# Values estimated by a neural network for possibly hypothetical materials

Formula, Symmetry, Method, Photon energy at which the direct absorption coefficient reaches 10 μm⁻¹ [eV]
Cu2P2O7, P-1, ML-r2SCAN+rVV10 shifted to the HSE06 gap, 4.3